Estimated by a model fitted to DFT

formula  method  work of separation [J m⁻²]
film of ZrGeO4(001) on K2PtS2(001)  ML-estimated r²SCAN+rVV10  0.59
film of Pt(110) on NdPt2(100)  ML-estimated r²SCAN+rVV10  4.56